Estimates, from a fitted model

# ML-estimated forbidden gap [electron volts]; ML-estimated Young modulus [GPa]; ML-estimated dielectric constant; ML-estimated coefficient of thermal conductivity [W/(m K)]
KCdAsS3: 2.5 31 10.4 0.9
RbSiPO5: 7.6 110 6.2 2.3
EuK2GeO4: 2.6 65 9.5 2.3
gold chloride AuCl4: 1.9 16 4.53 1.4
KBa2Cu3Te5: 0.47 40 14.9 1.2
Cu1.68Ag0.32HgSnSe4: 0.60 52 16.2 1.2
lutetium ytterbium vanadium oxide Lu0.4Yb0.6VO4: 3.7 150 11.5 4.5
Si2Hg3AsClO8: 3.5 77 10.9 1.1
Er(NO3)3: 4.5 31 5.4 1.6
cesium lutetium selenide CsLuSe2 (R-3m): 3.1 60 11.0 1.8
Ga0.7In0.3As0.75Sb0.25: 0.69 90 14.9 5.5
Ca3CeO9Ru2: 0.9 150 20.7 2.8
KH2BN2 (I4/mmm): 4.5 42 7.2 2.9
MnNi(CN)4: 3.6 37 4.74 4.4
Cs5CeNi2O6: 2.2 38 11.1 0.8
K3PS3: 3.5 22 7.2 1.2